Bi(0001) on layered boron nitride-type BN(0001) by ML-r2SCAN+rVV10 (remark: this method failed a lab check) -> interfacial work of separation 0.28 J m-2
NiAl(110) on SiO2(101) (α-cristobalite structure) by ML-r2SCAN+rVV10 (remark: this method failed a lab check) -> interfacial work of separation 0.23 J m-2
RuAl(110) on TiAl-terminated Ti3AlC(001) by ML-r2SCAN+rVV10 (remark: this method failed a lab check) -> interfacial work of separation 3.86 J m-2
Co(0001) on Hf-terminated HfB2(0001) by ML-r2SCAN+rVV10 (remark: this method failed a lab check) -> interfacial work of separation 5.00 J m-2
Ni(001) on TiC(110) by ML-r2SCAN+rVV10 (remark: this method failed a lab check) -> interfacial work of separation 4.91 J m-2
Sn(100) on PbF2(111) by ML-r2SCAN+rVV10 (remark: this method failed a lab check) -> interfacial work of separation 0.38 J m-2
Na(110) on PdSi(111) (MnP structure) by ML-r2SCAN+rVV10 (remark: this method failed a lab check) -> interfacial work of separation 1.51 J m-2
K(110) on NaCl(001) (rock salt structure) by ML-r2SCAN+rVV10 (remark: this method failed a lab check) -> interfacial work of separation 0.19 J m-2